Predictions of a model fitted to DFT for materials that may not exist (not first-principles results).

We ran ML-DFT-r2SCAN on non-crystalline CoSiB (atomic ratio Co:Si:B = 69:13:18) (remark: a learned potential made the glass) and found that its formation energy per atom (E_form) is -0.1 eV/atom.
When Ca21.1Si18.3La1.2O59.4 glass is calculated with ML-r2SCAN+rVV10 (remark: a learned potential made the glass), the formation energy per atom (E_form) is -3.2 eV/atom.
We ran ML-r2SCAN+rVV10 on Si22.1Al11.7La1.8O64.4 glass (remark: a learned potential made the glass) and found that its formation energy per atom (E_form) is -3.1 eV/atom.
We ran ML-DFT-r2SCAN on amorphous Zr73Hf16Mo11 (remark: a learned potential made the glass) and found that its formation energy per atom (E_form) is 0.1 eV/atom.